A fitted model's guesses (not simulated directly):

Calculations on cubic F6 Fr2 Gd1 Na1 (space group Fm-3m) with ML-hybrid DFT (HSE06) yield an estimated band gap of 8.54 eV.
With ML-hybrid DFT (HSE06), we obtain for rhombohedral Ba1 Lu1 O3 (space group R-3) an estimated band gap of 3.66 eV.
Calculations on monoclinic Br6 Cs2 Nb1 (space group P2_1/c) with ML-hybrid DFT (HSE06) yield an estimated band gap of 1.33 eV.
With ML-G0W0 from HSE06 with spin-orbit coupling, we obtain for orthorhombic La2 O3 (space group Pbcn) an estimated band gap of 5.98 eV.
With ML-hybrid DFT (HSE06), we obtain for CuMg3AlS5 (space group P1) an estimated band gap of 3.53 eV.
Calculations on BaTiTe6As2Pb (space group P-1) with ML-hybrid DFT (HSE06) yield an estimated band gap of 0.95 eV.
With ML-hybrid DFT (HSE06), we obtain for RbSr3La6TaO15 (space group Pm-3m) an estimated band gap of 4.19 eV.
With ML-hybrid DFT (HSE06), we obtain for trigonal Bi2 K9 S22 U3 Zr6 (space group P3m1) an estimated band gap of 0.57 eV.
With ML-GW (G0W0 from HSE06), we obtain for rhombohedral ordered Sn0.75Ge0.25Te (space group R3m) an estimated band gap of 0.40 eV.
Calculations on Ga13BiN7P7 (space group R3) with ML-hybrid DFT (HSE06) yield an estimated band gap of 0.47 eV.
Calculations on trigonal Cr2 O9 Rh4 (space group P-3c1) with ML-hybrid DFT (HSE06) yield an estimated band gap of 2.81 eV.
With an ML model of an optimally tuned hybrid with spin-orbit coupling, we obtain for orthorhombic Be1 Cr1 Cs1 Se3 (space group Cmcm) an estimated band gap of 1.91 eV.
With ML-DD-RSH-CAM with spin-orbit coupling, we obtain for monoclinic Cs2 F6 Ge1 (space group Cc) an estimated band gap of 11.26 eV.
Calculations on Zn3Cd6Pd2Pt13 (space group P-1) with ML-hybrid DFT (HSE06) yield an estimated band gap of 0.00 eV.
Calculations on monoclinic As1 Gd1 O3 (space group P2_1/c) with ML-hybrid DFT (HSE06) yield an estimated band gap of 4.77 eV.
With ML-hybrid DFT (HSE06), we obtain for rhombohedral Al3 B8 Bi3 O24 Rh1 Y1 (space group R-3) an estimated band gap of 4.49 eV.
Calculations on trigonal Bi4 K1 Ni4 Sc5 Te2 (space group P3m1) with ML-hybrid DFT (HSE06) yield an estimated band gap of 0.00 eV.
Calculations on triclinic C26H28CoF6O8 (space group P-1) with ML-hybrid DFT (HSE06) yield an estimated band gap of 3.85 eV.
Calculations on SbPF6 (space group R-3m) with an ML model of an optimally tuned hybrid with spin-orbit coupling yield an estimated band gap of 7.03 eV.
Calculations on Zr2GeO6 (space group P2/c) with ML-hybrid DFT (HSE06) yield an estimated band gap of 5.54 eV.
With ML-hybrid DFT (HSE06), we obtain for triclinic C3H4AgN9O3 (space group P-1) an estimated band gap of 3.48 eV.
Calculations on cubic Al5 Cu1 S8 (space group F-43m) with ML-hybrid DFT (HSE06) yield an estimated band gap of 2.44 eV.
With ML-hybrid DFT (HSE06), we obtain for orthorhombic O9 Sr2 V3 (space group Amm2) an estimated band gap of 2.93 eV.
With ML-hybrid DFT (HSE06), we obtain for trigonal As6 Au9 Ba2 La2 Pt1 (space group P3m1) an estimated band gap of 0.00 eV.
With ML-hybrid DFT (HSE06), we obtain for rhombohedral Cr1 H4 Mn3 O12 S3 Se1 (space group R3) an estimated band gap of 3.96 eV.
Calculations on monoclinic In2 La2 Ni6 Sc9 (space group C2/m) with ML-hybrid DFT (HSE06) yield an estimated band gap of 0.00 eV.
With ML-hybrid DFT (HSE06), we obtain for rhombohedral Cr2 Mn1 Si1 Te6 (space group R3) an estimated band gap of 0.00 eV.
With ML-hybrid DFT (HSE06), we obtain for rhombohedral Ba1 Ce1 N2 (space group R-3m) an estimated band gap of 1.48 eV.
Calculations on orthorhombic As4 Mg3 Ni4 (space group Immm) with ML-hybrid DFT (HSE06) yield an estimated band gap of 0.00 eV.
Calculations on hexagonal Ca1 Hf1 N2 (space group P-6m2) with ML-hybrid DFT (HSE06) yield an estimated band gap of 1.39 eV.
Calculations on monoclinic Al1 O4 Ta1 (space group C2/m) with ML-GW (G0W0 from r2SCAN) yield an estimated band gap of 6.67 eV.
Calculations on orthorhombic Ba1 Pb4 S5 (space group Immm) with ML-hybrid DFT (HSE06) yield an estimated band gap of 1.63 eV.